compound  theory  unrelaxed work of adhesion [J/m^2]
ML platinum diselenide in contact with vanadium ditelluride  ML-r²SCAN+rVV10  0.3
ML α-In$_2$Se$_3$ (tetrahedral indium down) in contact with magnesium (0001)  ML-r²SCAN+rVV10  1.0
ML zirconium diselenide in contact with tantalum nitride (110)  ML-r²SCAN+rVV10  1.8
ML antimony telluride in contact with hafnium nitride (100)  ML-r²SCAN+rVV10  1.6
ML bismuth telluride in contact with HfSiS  ML-r²SCAN+rVV10  0.3
ML bismuth selenide in contact with iridium (100)  ML-r²SCAN+rVV10  3.3
ML tin monoxide in contact with tantalum nitride (100)  ML-r²SCAN+rVV10  1.6
ML gallium selenide in contact with titanium diselenide  ML-r²SCAN+rVV10  0.2
ML tin monoxide in contact with cobalt disilicide (111)  ML-r²SCAN+rVV10  1.2
ML gallium telluride in contact with thallium (0001)  ML-r²SCAN+rVV10  0.4
ML hafnium diselenide in contact with zirconium silicon sulfide  ML-r²SCAN+rVV10  0.3
ML tin monosulfide in contact with ruthenium (0001)  ML-r²SCAN+rVV10  2.3
ML phosphorene in contact with vanadium ditelluride  ML-r²SCAN+rVV10  0.3
ML titanium trisulfide in contact with gold (111)  ML-r²SCAN+rVV10  0.6
ML antimony telluride in contact with tantalum (111)  ML-r²SCAN+rVV10  4.9
ML zirconium triselenide in contact with palladium (111)  ML-r²SCAN+rVV10  1.8